Neural-network predictions for real and hypothetical materials (not simulated directly):

ML-r2SCAN+U run on Sr3WO6 (space group R-3) finished: Debye temperature θD from the average phonon frequency = 592 K
ML-r2SCAN meta-GGA run on YbPm3 (space group P63/mmc) finished: Debye temperature θD from the average phonon frequency = 144 K
ML-r2SCAN meta-GGA run on monoclinic double perovskite Sr2InNbO6 finished: Debye temperature θD from the average phonon frequency = 588 K
ML-r2SCAN meta-GGA run on HgSi (space group R-3m) finished: Debye temperature θD from the average phonon frequency = 308 K
ML-r2SCAN meta-GGA run on Er2Cd2GeO7 (space group P-421m) finished: Debye temperature θD from the average phonon frequency = 607 K
ML-r2SCAN+rVV10 run on V4GaC2S (space group P-6m2) finished: Debye temperature θD from the average phonon frequency = 670 K
ML-r2SCAN meta-GGA run on TaTiN2 (space group I41/amd) finished: Debye temperature θD from the average phonon frequency = 670 K
ML-r2SCAN meta-GGA run on LaSn2 (space group P6/mmm) finished: Debye temperature θD from the average phonon frequency = 171 K
ML-r2SCAN+rVV10 run on NpF (space group P21/m) finished: Debye temperature θD from the average phonon frequency = 313 K
ML-r2SCAN meta-GGA run on CsVO(SO4)2 (space group P21/c) finished: Debye temperature θD from the average phonon frequency = 925 K
ML-r2SCAN meta-GGA run on LaSc2NiN3 (space group P4mm) finished: Debye temperature θD from the average phonon frequency = 600 K
ML-r2SCAN meta-GGA run on NiSc2Se4 (space group Fd-3m) finished: Debye temperature θD from the average phonon frequency = 308 K
ML-r2SCAN+U run on rosiaite-type manganese antimonate finished: Debye temperature θD from the average phonon frequency = 743 K
ML-r2SCAN meta-GGA run on Ca3Mg2Cu2As4 (space group P-3m1) finished: Debye temperature θD from the average phonon frequency = 325 K
ML-r2SCAN meta-GGA run on KAlSe2 (space group I4/mcm) finished: Debye temperature θD from the average phonon frequency = 328 K
ML-r2SCAN+rVV10 run on BaCaMgAsP (space group Cmc21) finished: Debye temperature θD from the average phonon frequency = 329 K
ML-r2SCAN+U run on Pb4Se2O9 (space group P-31m) finished: Debye temperature θD from the average phonon frequency = 541 K
ML-r2SCAN+U run on CuTi2SbO6 (space group R3) finished: Debye temperature θD from the average phonon frequency = 635 K
ML-r2SCAN meta-GGA run on CsEu3Br10 (space group Fm-3m) finished: Debye temperature θD from the average phonon frequency = 173 K
ML-r2SCAN+rVV10 run on Mg2LaAlTe4 (space group I-4) finished: Debye temperature θD from the average phonon frequency = 263 K
ML-r2SCAN meta-GGA run on CaMg3Te4SeS3 (space group P-1) finished: Debye temperature θD from the average phonon frequency = 303 K
ML-r2SCAN+rVV10 run on BaSrMgP2 (space group Cmc21) finished: Debye temperature θD from the average phonon frequency = 337 K
ML-r2SCAN meta-GGA run on barium gallate (space group Imma) finished: Debye temperature θD from the average phonon frequency = 630 K
ML-r2SCAN meta-GGA run on CaSn2O5 (space group P-1) finished: Debye temperature θD from the average phonon frequency = 677 K